These calculated values have been blurred a little, so none is exact

crystal; space group; case; method; remark; result
alpha-Al2O3; R-3c; C on O's site next to Zr on Al's site; approximate HSE06; -; transition level above valence band (0/-1) 4.58 eV
HfZrO4; Pc; substitutional tungsten impurity at the hafnium site neighboring a hafnium monovacancy, chemically ordered alloy; approximate HSE06; "the host may rearrange around W_Hf–v_Hf(+1); W_Hf–v_Hf can rearrange into a lower defect; a level of W_Hf–v_Hf may be missing"; transition level above valence band (+1/-2) 1.48 eV
3C-SiC; F-43m; substitutional aluminum impurity at the silicon site neighboring a silicon monovacancy; approximate HSE06; "Al_Si–v_Si(-1) can rearrange into a lower defect; Al_Si–v_Si can rearrange into a lower defect"; transition level above valence band (-1/-2) 1.79 eV
zincblende CdTe; F-43m; cadmium monovacancy; approximate HSE06; -; transition level above valence band (0/-2) 0.22 eV